These calculated values have been blurred a little, so none is exact

compound  space group  system  method  remark  transition level above valence band (+1/-1) [eV]
polar orthorhombic hafnium dioxide  Pca21  complex of a Mg dopant on a Hf site and a Ta dopant on a Hf site  approximate HSE06 hybrid DFT  the host may rearrange around Mg_Hf–Ta_Hf(+1)  1.11